Estimated by a model fitted to DFT

Calculations on Fd-3m NdMg2(110) on Pm-3n W(110) with ML-r²SCAN+rVV10 yield a separation work of 3.36 J m⁻².

With ML-r²SCAN+rVV10, we obtain for the V8N(100) (P42/mnm)/LiZn(100) (Fd-3m) interface a separation work of 2.67 J m⁻².

With ML-r²SCAN+rVV10, we obtain for the Pd7Se4(010) (P21212)/Ba2OTe(001) (P4/nmm) interface (remark: this method failed a lab check: work of separation) a separation work of 1.01 J m⁻².

Calculations on Ca(111) on Sr-ended SrHfO3(101) (orthorhombic perovskite structure) with ML-r²SCAN+rVV10 (remark: this method failed a lab check: a work of adhesion's change between two substrates) yield an ideal work of separation (W_sep) of 0.98 J m⁻².

With ML-r²SCAN+rVV10, we obtain for the CuGaS2(101) (I-42d)/OsP2(001) (Pnnm) interface a separation work of 1.58 J m⁻².

Calculations on Pm-3n Mo3Ge(100) on Fm-3m Mg2Sn(110) with ML-r²SCAN+rVV10 (remark: this method failed a lab check: work of separation) yield a separation work of 2.12 J m⁻².

Calculations on P4/nmm TaMoN(001) on Immm Na2PtO2(001) with ML-r²SCAN+rVV10 (remark: this method failed a lab check: work of separation) yield a separation work of 1.11 J m⁻².

Calculations on P63/mmc Hf(10-11) on R-3 SbI3(0001) with ML-r²SCAN+rVV10 (remark: this method failed a lab check: work of separation) yield a separation work of 1.73 J m⁻².

Calculations on the Ta6S(001) (C2/c)/HfZrO4(101) (P-1) [baddeleyite (-101)] interface with ML-r²SCAN+rVV10 (remark: this method failed a lab check: work of separation) yield a separation work of 2.48 J m⁻².

Calculations on the AlB2(0001) (P6/mmm)/Tl(0001) (P63/mmc) interface with ML-r²SCAN+rVV10 yield a separation work of 1.09 J m⁻².

Calculations on the BaWO4(101) (I41/a)/Ag2ZnSiO4(010) (Pc) interface with ML-r²SCAN+rVV10 yield a separation work of 0.84 J m⁻².

With ML-r²SCAN+rVV10, we obtain for the SrGa4(101) (I4/mmm)/V2AlC(10-10) (P63/mmc) interface a separation work of 1.82 J m⁻².

With ML-r²SCAN+rVV10, we obtain for the GaN(110) (F-43m)/PbS(100) (Fm-3m) interface a separation work of 0.85 J m⁻².

Calculations on Fm-3m CoSi2(110) on Fm-3m K2O(110) with ML-r²SCAN+rVV10 (remark: this method failed a lab check: work of separation) yield a separation work of 1.17 J m⁻².

With ML-r²SCAN+rVV10, we obtain for the Pd3Te2(110) (Cmcm)/HfH2(101) (I4/mmm) interface a separation work of 2.16 J m⁻².

Calculations on the SrHg(111) (Pm-3m)/YPt2(111) (Fd-3m) interface with ML-r²SCAN+rVV10 yield a separation work of 2.48 J m⁻².